# Surrogate-model predictions (not simulated directly)

Co3GeTe (space group Pm-3m, cubic) / ML-r²SCAN / bulk modulus of elasticity: 132 GPa
BaSn2S3 (space group C2/c, monoclinic) / ML-r2SCAN+rVV10 / bulk modulus of elasticity: 29 GPa